1. orthorhombic BeFe2Co3Ge3 (space group Pmmn), (001) facet: ML-RPBE energy of adsorption of CO (GGA-RPBE) -1.41 eV